Rough figures, taken from calculations and perturbed at random

We ran approximate HSE06 on the Y–H complex (Y_Hf–H_i) in ordered Hf0.5Zr0.5O2 (space group Pc) (alloy with ordered site occupancy) and found that its (0/2-) transition level below the conduction band is 1.11 eV.
We ran approximate HSE06 on C on N's site next to Mg on B's site in h-BN (space group P63/mmc) (remark: C_N–Mg_B(-1) has rearranged away from the named sites) and found that its acceptor ionization energy (0/-) is 2.69 eV.